ML estimates for known or invented materials:

ML-r²SCAN run on Pu2Th3Sc2Nb6B26 in P4/mmm, #123 finished: resistivity times mean free path = 31 ×10⁻¹⁶ Ω m²
ML-r²SCAN run on CsKRbCrI6 in Pmmn, #59 finished: mean field temperature = 38 K
ML-r²SCAN run on LaPrZr2F14 in P1, #1 finished: electron Frohlich coupling = 19
ML-r²SCAN+rVV10 run on Sn14Te7Mo3S14 in R-3m, #166 finished: sunlight absorbed by an opaque piece = 55 %
ML-r²SCAN run on La2Cu2Ag in P4/mbm, #127 finished: wavelength (dip in reflectance) = 449 nm
ML-r²SCAN run on Hf6Sc2MnRu3 in Immm finished: interband ε2 (1.5 eV) = 24
ML-r²SCAN+rVV10 run on La2Mg3P4 in P42/nmc, #137 finished: cohesive energy = 4.3 eV/atom
ML-r²SCAN+rVV10 run on Sc6As5Te in C2/m finished: formation energy with spin-orbit coupling = -1.6 eV/atom